Machine-learning estimates for known or invented materials (not simulated directly):

formula & symmetry & case & method & remark & result \\
\hline
titanium dioxide (110) (P42/mnm) on top of cadmium chloride (0001) & - & - & ML-r²SCAN+rVV10 & this method failed a lab check & W_sep 0.2 J/m2 \\
CuI6Li2Y & Pmn21 & (010) surface plane, from the bulk band edges & ML-HSE06 & - & E_vac − E_VBM 6.6 eV \\
amorphous tellurium boron hafnium oxynitride (Te0.52B0.41Hf0.07O0.824N0.647) & - & - & ML-r²SCAN & a learned potential made the glass & static dielectric constant ε_0 15 \\
AlFeMg30O32 & Pmmm & migration of the magnesium vacancy, ion charge: 2, path: the easiest & ML-r²SCAN+U on a learned potential's paths & - & activation barrier for hopping 2.1 eV \\
rhodium/aluminum nitride (000-1) interface & - & - & ML-r²SCAN & - & interface energy 2.3 J/m2 \\
a-GaLuO3/gallium nitride & - & - & ML-r²SCAN with hybrid band edges & a learned potential made the glass; this method failed a lab check & conduction band offset (barrier for electrons) 0.9 eV \\
Hf4MnPd & P4/mmm & (112) surface plane & ML-r²SCAN & - & E_surf 1.9 J/m2 \\
Ni2SnY6 & Immm & (103) surface plane & ML-r²SCAN & - & electron work function 3.3 eV \\
C2OReY & Pm & - & ML-HSE06 & - & predicted E_gap 0.0 eV \\
a-ZrWOx (Zr:W = 87:13) & - & - & ML-r²SCAN+rVV10 & a learned potential made the glass & energy of formation -3.4 eV per atom \\
Ni6Ir & P63/m & Ni and Ir on each other's sites, charge: 0 & ML-r²SCAN & - & defect formation energy E_form of a closely spaced antisite pair -0.1 eV \\
double-layer PTe3 & - & - & ML-r²SCAN+rVV10 & this method failed a lab check & work of separation W_sep 0.35 J/m2 \\
Ru2Si/c-BN (001) interface & - & - & ML-r²SCAN & - & interface energy 4.3 J/m2 \\
Li2O6SbTa & P-1 & (102) surface plane & ML-RPBE & - & E_ad of H using RPBE -0.6 eV \\
Ac2BaBeS5 & I4/mcm & point defect H_{i} & ML-DD-RSH-CAM & further charges may be stable & transition level ε(−/0) measured from the VBM 2.3 eV \\
a-Al0.9Mg0.1O1.45/gallium nitride & - & - & ML-r²SCAN with hybrid band edges & a learned potential made the glass; this method failed a lab check & conduction band offset (barrier for electrons) 2.5 eV \\